Machine-learning estimates for possibly hypothetical materials (not simulated directly).

[ML-r2SCAN+rVV10 shifted to the HSE06 gap] InSeF (P6_3mc): refractive index along the c axis at 589 nm = 2.25
[ML-r2SCAN shifted to the HSE06 gap] MgSbGaS4 (I-4): refractive index along the c axis at 589 nm = 2.66
[ML-r2SCAN+rVV10 shifted to the HSE06 gap] FrLi2LaI5Br (P1): refractive index along the c axis at 589 nm = 1.93
[ML-r2SCAN+U+rVV10 shifted to the HSE06 gap] Ti3SBr2Cl2F3 (I4mm): refractive index along the c axis at 589 nm = 1.99
[ML-r2SCAN+rVV10 shifted to the HSE06 gap] CaYRbTe3 (Cmcm): refractive index along the c axis at 589 nm = 2.72
[ML-r2SCAN+rVV10 shifted to the HSE06 gap] Rb3LaP2S8 (P-1): refractive index along the c axis at 589 nm = 2.15
[ML-r2SCAN shifted to the HSE06 gap] AlZrAsO6 (P-31c): refractive index along the c axis at 589 nm = 2.00
[ML-r2SCAN shifted to the HSE06 gap] InGaWO6 (P-31c): refractive index along the c axis at 589 nm = 2.19
[ML-r2SCAN shifted to the HSE06 gap] InBiTeO6 (P-31c): refractive index along the c axis at 589 nm = 2.18
[ML-r2SCAN+rVV10 shifted to the HSE06 gap] Ba5Ge2As6 (Pbam): refractive index along the c axis at 589 nm = 3.44
[ML-r2SCAN shifted to the HSE06 gap + spin-orbit coupling] NaBi3O4Cl2 (Amm2): refractive index along the c axis at 589 nm = 2.17
[ML-r2SCAN+rVV10 shifted to the HSE06 gap] C6H8B2O4 (P-1): refractive index along the c axis at 589 nm = 1.73
[ML-r2SCAN shifted to the HSE06 gap] Li2ZnGeO4 (lithium zinc germanate) (Pca2_1): refractive index along the c axis at 589 nm = 1.75
[ML-r2SCAN+rVV10 shifted to the HSE06 gap] K2Ag2HfSe4 (C222): refractive index along the c axis at 589 nm = 2.44
[ML-r2SCAN+rVV10 shifted to the HSE06 gap] Sn3PbCl8 (Imma): refractive index along the c axis at 589 nm = 2.20
[ML-r2SCAN shifted to the HSE06 gap] LiSrBS3 (Pnma): refractive index along the c axis at 589 nm = 2.14